According to ML-r²SCAN+U and HSE06, Al₂Cr₄O₉ [P-3c1] has a clamped-ion dielectric permittivity ε(∞) of 4.4.

At the ML-r²SCAN+rVV10 level, melt-quenched amorphous Se₀.₆₂Ge₀.₃₁Si₀.₀₇ (remark: a learned potential made the glass) shows a Young modulus of 17 GPa.

At the ML-r2SCAN meta-GGA level, As in Cu at 800 K shows a grain boundary segregation free energy of -0.6 eV.

At the ML-r2SCAN meta-GGA level, a neutral O vacancy (V_{O}) in Ra₂CaPd₃O₆ [Fmmm] (O-rich) shows a formation energy of 3.1 eV.

According to ML-r²SCAN+rVV10, double-layer NbPdTe₅ (remark: this method failed a lab check) has a work of separation W_sep of 0.36 J/m^2.

According to ML-r²SCAN+rVV10, Ta4MnHg2GeS11 [I4122] has a shear modulus of 28 GPa.

At the ML-r2SCAN meta-GGA level, HfNb3C4 [C2/m] shows a bulk modulus B_0 of 297 GPa.

At the ML-r2SCAN meta-GGA level, CeBaN₂ (100) [Pmmn] (from the bulk band edges) shows a valence band maximum below the vacuum level of 2.4 eV.